However they are worded, all statements below give machine-learned estimates of the named method's results, not calculations or measurements. Some random noise has been added.

Surrogate HSE06 | the Cr_Ge–O_Ge center in α-germanium | pairing energy for neutral defects (energy released on pairing) | 2.5 eV
Surrogate HSE06 predicts the binding energy (positive if they attract) (between neutral defects) for a defect pair of a Zr substitutional on Si and a Fe substitutional on Si (ZrSi–FeSi) in zinc-blende SiGe (ordered alloy phase) to be 1.11 eV.
Note that the surrogate HSE06 E_bind for neutral pair from neutral constituents (energy cost of separating the pair) for the B_Ge-Fe_i complex in α-germanium is about 1.13 eV.
The predicted capture energy (drop in energy on adding one neutral interstitial to the neutral cluster) for interstitial ruthenium held at a cluster of one Mg substituted next to a vacancy in elemental silicon, using surrogate HSE06, is 2.9 eV.
In the case of H in an interstitial position neighboring Cr in an interstitial position (Hᵢ–Crᵢ) in zinc-blende SiGe (No. 216, ordered alloy phase), the pair binding energy for neutral pair from neutral constituents (> 0 is attractive) from surrogate HSE06 is about 1.67 eV.
The binding energy of the complex (neutral pair from neutral constituents, energy released on pairing) obtained with surrogate HSE06 for the N–Co complex (N_Ge–Co_Si) in zinc-blende SiGe (#216, an ordered alloy) is 1.89 eV.
Turning to the dopant-decorated vacancy ZnN3V in Si-I (remark: all defects neutral), the surrogate HSE06 total cluster binding energy amounts to 9.1 eV.
For germanium containing an extra zinc atom between lattice sites attached to a monovacancy with one Zn substituted in its first shell (remark: all defects neutral), the incremental interstitial binding energy expected from surrogate HSE06 is 4.2 eV.
With the surrogate HSE06 functional, the binding energy for neutral pair from neutral constituents (positive if bound) for Ru on Ge's site next to Sr on Si's site in zinc-blende SiGe (F-43m, an ordered alloy) works out to about 1.8 eV.
Question: For a defect pair of a substitutional sulfur impurity at the silicon site and a tantalum interstitial (S<sub>Si</sub>–Ta<sub>i</sub>) in zinc-blende Si<sub>0.5</sub>Ge<sub>0.5</sub> (ordered alloy phase), what is the binding energy (positive if they attract) (between neutral defects) in surrogate HSE06? Answer: about 1.3 eV.
Note on diamond-cubic Ge (Fd-3m) containing the cobalt interstitial attached to a vacancy whose nearest neighbours include one Zn: trap binding energy (last interstitial only, all species neutral, positive if trapped) with surrogate HSE06 is about 2.4 eV.
At the surrogate HSE06 level, the association energy (> 0 is attractive) for neutral defects for a niobium–oxygen defect pair (Nb_Si–O_i) in diamond cubic Si (Fd-3m) is about 1.3 eV.
Q: What is the surrogate HSE06 attachment energy (one extra neutral interstitial joining a neutral cluster, positive if bound) for a cluster of four As substituted next to a vacancy in Si-I after capturing nitrogen at an interstitial site? A: -0.15 eV.
For a substitutional N dopant paired with a substitutional Cl dopant in diamond-cubic germanium, the pairing energy for neutral defects (isolated defects minus complex) expected from surrogate HSE06 is about 1.7 eV.
In surrogate HSE06, the complex binding energy for neutral defects (positive means attraction) associated with the Co–Cd complex (Co_Ge–Cd_Ge) in zinc blende SiGe (an ordered alloy) is 0.6 eV.
In this work, the binding energy (positive if they attract) (between neutral defects) for the Sb_Ge–Bi_Si pair in zincblende SiGe (compositionally ordered alloy) at the surrogate HSE06 level is 0.4 eV.
